Surrogate-model predictions (not calculations):

[ML-r²SCAN with HSE06 band edges] ordered Sn0.5Ge0.5O2 [I41md, no. 109], interstitial H atom, at the allowed chemical potentials that minimize its formation energy (remark: further charges may be stable): formation energy for EF in the middle of the band gap = -0.32 eV